Rough figures, taken from calculations and perturbed at random

We ran approximate HSE06 on La on Hf's site next to La on Hf's site in HfO2 (Pca21) (remark: the host may rearrange around La_Hf–La_Hf(+2); the host may rearrange around La_Hf(+1)) and found that its binding energy of the complex formed via La_Hf(+1) + La_Hf(+1) → La_Hf–La_Hf(+2) is 0.85 eV.

When the nearest-neighbour configuration of C occupying one N site and one H atom in an interstitial position in wurtzite GaN (P63mc) is calculated with approximate HSE06, the defect-pair binding energy for C_N(-1) + H_i(+1) → C_N–H_i(0) is 1.51 eV.